# Machine-learning estimates for known or invented materials

We ran ML-HSE06 on Ce₂Y₃ScTe₂O₁₆ (P2₁, monoclinic) and found that its electronic permittivity is 4.2.